Q: What does ML-r2SCAN meta-GGA give for PbYSrOx glass (Pb:Y:Sr = 85:10:5) (remark: a learned potential made the glass)?
A: The static dielectric constant is 18.5.